{"compound": "orthorhombic RbUTi18NiS7", "space_group": "Imm2", "method": "ML-PBEsol", "phonon-limited resistivity at 300 K [μΩ cm]": 136}
{"compound": "monoclinic LuZrO3F", "space_group": "P21", "method": "ML-r2SCAN", "energy of formation [eV/atom]": -3.87}
{"compound": "trigonal RbLiIrCl6", "space_group": "P-31c", "method": "ML-r2SCAN", "energy of formation [eV/atom]": -1.37}
{"compound": "crystalline Y3BaN4 deposited on a-Al2O3", "method": "ML-r2SCAN", "remark": "a learned potential made the glass", "unrelaxed work of separation [J/m²]": 2.66}
{"compound": "In0.25Ga0.75As0.75Sb0.25/InAs0.625P0.375 heterojunction on InAs0.25P0.75(001)", "method": "ML-HSE06 + spin-orbit coupling", "remark": "this method failed a lab check", "electron barrier from the first layer into the second [eV]": -0.12}
{"compound": "monoclinic Ti12Ga3Si", "space_group": "C2/m", "method": "ML-r2SCAN", "energy of formation [eV/atom]": -0.35}
{"compound": "β-Ga2O3/β-Al0.5In0.5GaO3 heterojunction on β-Al1.25In0.5Ga0.25O3(010)", "method": "an ML model of a dielectric-dependent hybrid + spin-orbit coupling", "remark": "this method failed a lab check", "electron barrier from the first layer into the second [eV]": -0.08}
{"compound": "tetragonal La2Au4Zn3Ga", "space_group": "I4/mmm", "method": "ML-r2SCAN", "estimated band gap [eV]": 0.00}